Rough figures, taken from calculations and perturbed at random.

This section concerns Al migration by the interstitial mechanism in C (Fd-3m, diamond-cubic, charge +3), whose migration barrier (in all three dimensions) in approximate DFT-r2SCAN is 1.9 eV.
This section concerns S migration by the vacancy mechanism in SnO2 (P42/mnm, rutile, on O's site, paired with a vacancy of O, charge +2), whose migration barrier (along [0 0 1]) in approximate DFT-r2SCAN is about 1.7 eV.
System: S migration by the vacancy mechanism in SiC (F-43m, 3C, on Si's site, paired with a vacancy of Si, charge +1, unpaired electrons: 1); functional: approximate DFT-HSE06; migration barrier (in all three dimensions): about 5.91 eV.
With the approximate DFT-HSE06 functional, the migration barrier (within the (0 0 1) plane) for diffusion of interstitial Hf in 4H-SiC (No. 186, charge state +4) works out to 2.9 eV.
When vacancy-mediated Al diffusion on the Rh sublattice in fcc Rh (No. 225) is treated with approximate DFT-r2SCAN, the migration barrier (in all three dimensions) is about 1.9 eV.
Note on Cr migration by the interstitial mechanism in InGaAs2 (P-4m2, ordered zinc-blende, charge +1, unpaired electrons: 5): migration barrier (within the (0 0 1) plane) with approximate DFT-r2SCAN is about 0.1 eV.
The approximate DFT-r2SCAN data give the migration barrier (in all three dimensions) for B migration by the interstitial mechanism in ZrSiO4 (I41/amd, zircon-type, charge -1) as 1.4 eV.
For the migration barrier (in all three dimensions) of diffusion of interstitial He in 3C-SiC (No. 216, charge state 0), approximate DFT-r2SCAN yields 2.1 eV.
In approximate DFT-HSE06, the migration barrier (within the (0 0 1) plane) associated with F migration by the vacancy mechanism in La2O3 (P-3m1, hexagonal, on O's site, paired with a vacancy of O, charge +3) (remark: The guest and the vacancy have formal charges of one sign, so they may repel, and be kept together only by the definition) is 0.6 eV.
